Estimated by a model fitted to DFT

Compound & Method & Remark & Work of separation (WoS) [J/m^2] \\
\hline
I4/mcm TiSb2(110) on C2/c Ta2O5(100) & estimated r2SCAN+rVV10 & this method failed a lab check: work of separation & 0.97 \\
monoclinic TaSe3(001)/rock-salt KI(110) & estimated r2SCAN+rVV10 & this method failed a lab check: work of separation & 0.27 \\